compound & symmetry & method & transverse sound velocity [km/s] \\
\hline
Y9C3O2NF6 & P1 & ML-r2SCAN & 3.4 \\
K2Ag3NdO4 & P21/c & ML-r2SCAN & 1.7 \\
Cs2CoF5 & Pbam & ML-r2SCAN+U+rVV10 & 1.7 \\
MgZrTi2Bi2 & P4/nmm & ML-r2SCAN & 2.0 \\
Mg2NiFe3Re4 & P-4m2 & ML-r2SCAN & 2.5 \\
ordered Sr0.5Ca0.5Zn5 & Pmmm & ML-r2SCAN & 2.5 \\
Se6H6As2O2 & P21/c & ML-r2SCAN+rVV10 & 1.5 \\
Au2SiTe3 & Cmc21 & ML-r2SCAN+rVV10 & 1.4 \\
VTa2Fe3 & P4/mmm & ML-r2SCAN & 2.7 \\
Y2CoRhAl & Imm2 & ML-r2SCAN & 2.4 \\
Ba2LaSc3O7 & Pmmm & ML-r2SCAN & 3.7 \\
HfSc6HgN8 & P4/mmm & ML-r2SCAN & 4.4 \\
Ti2B & R-3m & ML-r2SCAN & 4.5 \\
Bi2Cr3O12 & P21/c & ML-r2SCAN & 2.0 \\
Sr2Sn4O9F2 & P-42m & ML-r2SCAN & 2.7 \\
Ce4Hf5Ti6Ag5 & C2/m & ML-r2SCAN & 2.0 \\
CaScCu2Ga2 & P-3m1 & ML-r2SCAN & 3.0 \\
Sr2Mg3Si & R-3m & ML-r2SCAN & 3.0 \\
PtNi5Se8 & F-43m & ML-r2SCAN & 2.1 \\
Y3Sc2Ir2Pd3O5 & I4/mmm & ML-r2SCAN & 2.6 \\
LaCoRu2Ge4 & R-3m & ML-r2SCAN & 2.6 \\
Li6Zn7GeIr2F28 & P-1 & ML-r2SCAN & 2.4 \\
CoNi3 & P-6m2 & ML-r2SCAN & 3.2 \\
Cu4MnZn3 & P4/mmm & ML-r2SCAN & 2.3 \\
La28SnSb14Te8 & P3121 & ML-r2SCAN+rVV10 & 2.2 \\
Hf2GaRh4Zn & R-3m & ML-r2SCAN & 1.7 \\
InCrSe3 & Cmc21 & ML-r2SCAN+rVV10 & 1.8 \\
Ba8Be8In3Ge9 & Amm2 & ML-r2SCAN & 2.6 \\
Mn2AlCr2Si2Te10 & P-3m1 & ML-r2SCAN+rVV10 & 1.9 \\
SIrAu6 & P4/mmm & ML-r2SCAN & 1.09 \\
K6TlNi2Te3S3 & Immm & ML-r2SCAN+rVV10 & 1.9 \\
BaPt2Al2 & P21/c & ML-r2SCAN & 1.7 \\